- Ca4Ni3O10 (P21/c), (100) face: ML-DFT-r2SCAN isotropic surface stress f (tensile positive) 0.92 N/m
- GdRh4P (P6/mmm), (10-11) face: ML-DFT-r2SCAN isotropic surface stress f (tensile positive) 1.83 N/m
- CaFe2S4 (I4/m), (100) surface: ML-DFT-r2SCAN isotropic surface stress f (tensile positive) 0.30 N/m
- Sr2CaCd9 (P63/mmc), (0001) surface: ML-DFT-r2SCAN isotropic surface stress f (tensile positive) 0.47 N/m
- cadmium tin phosphide (I-42d), (101) face: ML-r²SCAN+rVV10 isotropic surface stress f (tensile positive) 2.16 N/m
- Mn2FeSi3 (Cmmm), (041) face: ML-DFT-r2SCAN isotropic surface stress f (tensile positive) 1.54 N/m
- BaZnGe (P63/mmc), (10-10) surface: ML-DFT-r2SCAN isotropic surface stress f (tensile positive) -0.02 N/m
- BaB2H2 (P-3m1), (01-11) face: ML-DFT-r2SCAN isotropic surface stress f (tensile positive) 0.39 N/m
- Co2FeSn (Fm-3m), (100) face: ML-DFT-r2SCAN isotropic surface stress f (tensile positive) 2.18 N/m
- Rb2TeS2 (Cmc21), (110) surface: ML-r²SCAN+rVV10 isotropic surface stress f (tensile positive) 0.11 N/m
- Sn2Al2O7 (C2/c), (20-1) surface: ML-DFT-r2SCAN isotropic surface stress f (tensile positive) 0.34 N/m
- NiAl2 (Cmce), (001) surface: ML-DFT-r2SCAN isotropic surface stress f (tensile positive) 1.14 N/m
- RbLiF2 (I4/mcm), (101) face: ML-DFT-r2SCAN isotropic surface stress f (tensile positive) 0.16 N/m
- CrSc12 (Pnnm), (010) face: ML-DFT-r2SCAN isotropic surface stress f (tensile positive) 0.48 N/m
- Fe7Sn2Ge7Se7O10 (P1), (01-1) face: ML-DFT-r2SCAN isotropic surface stress f (tensile positive) 0.16 N/m
- Bi2(SO3)3 (P21/c), (100) surface: ML-DFT-r2SCAN isotropic surface stress f (tensile positive) 0.33 N/m
- Pt3Sn (P63/mmc), (11-24) face: ML-DFT-r2SCAN isotropic surface stress f (tensile positive) 3.57 N/m
- Nb3As (P42/n), (100) face: ML-DFT-r2SCAN isotropic surface stress f (tensile positive) 1.57 N/m
- Sn5Te5Pd2Rh3 (C2/m), (311) face: ML-DFT-r2SCAN isotropic surface stress f (tensile positive) 0.64 N/m
- Li3RuH7 (P63/mmc), (10-10) surface: ML-DFT-r2SCAN isotropic surface stress f (tensile positive) 0.36 N/m
- Pd5Ni2 (P63/m), (10-10) surface: ML-DFT-r2SCAN isotropic surface stress f (tensile positive) 1.53 N/m
- FeSbF (Pmmn), (001) face: ML-DFT-r2SCAN isotropic surface stress f (tensile positive) 0.26 N/m
- La3SbO3N2 (Pnma), (001) surface: ML-DFT-r2SCAN isotropic surface stress f (tensile positive) 0.37 N/m
- Ca2In5AgGe2S8 (I-42m), (110) face: ML-r²SCAN+rVV10 isotropic surface stress f (tensile positive) 0.34 N/m